Learned estimates of DFT results for materials that may not exist (not calculations)

iron dioxide (P-62c) | ML-r²SCAN+U+rVV10 and HSE06 | static k value 15.2
Ba2HOI (C2/m) | ML-r²SCANh | static k value 9.2
Ac7SmAt8O8 (P21/m) | ML-r²SCAN and r²SCAN+rVV10 | static k value 13.3
FeSn4P4 (P1) | ML-r²SCAN | static k value 24.7
silver cyanate (P21/m) | ML-r²SCAN and r²SCAN+rVV10 | static k value 6.7
YScCS (P63mc) | ML-r²SCAN | static k value 35.8
W3Sb2O12 (P-3m1) | ML-r²SCAN | static k value 13.5
InPO3 (Pnma) | ML-PBE0 | static k value 17.9
Pt2Sc2O7 (Fd-3m) | ML-r²SCAN | static k value 16.3
TlCoAs3Se6 (P31c) | ML-r²SCAN and PBEsol+U | static k value 17.7
BaRhAsO6 (P312) | ML-PBEsol+U | static k value 15.6
SrCaCo2I2O12 (P312) | ML-r²SCAN+U, with HSE06's ε∞ | static k value 8.7